Output of a DFT surrogate for materials that may not exist (not first-principles results).

crystal & symmetry & system & method & remark & result \\
\hline
a-ZrO2–Mo3Zr interface, with 7 O/nm² at the interface & - & - & ML-r²SCAN & a learned potential made the glass & rigid work of separation 3.30 J m-2 \\
LiCuCO3 & P21/c & iodine incorporated on the oxygen sublattice (IO) & ML-DD-RSH-CAM & further charges may be stable & charge-state transition level (0/+) referenced to the VBM 2.10 eV \\
SrPbF6(01-1) slab & P-1 & from the bulk band edges & ML-r²SCAN & - & ionization energy 9.95 eV \\
a-N:H (14 at.% H, 2.063 g/cm3) & - & - & ML-r2SCAN+rVV10 & a learned potential made the glass & ΔE_form 0.00 eV/atom \\
TlLiUS3 & P1 & - & ML-r2SCAN+rVV10 & - & mh* 5.9 m_0 \\
Zn2InAsSO & P-1 & - & ML-r2SCAN+rVV10 & - & estimated band gap 0.43 eV \\
Al3GaTe6 & P-31c & (11-20) surface & ML-r2SCAN+rVV10 & - & ionization energy 5.46 eV \\
a-Ga0.6Y0.4O1.29N0.14/ML molybdenum ditelluride interface & - & - & ML-r2SCAN with hybrid band edges & a learned potential made the glass; this method failed a lab check & ΔEc (insulator minus the semiconductor) 1.19 eV \\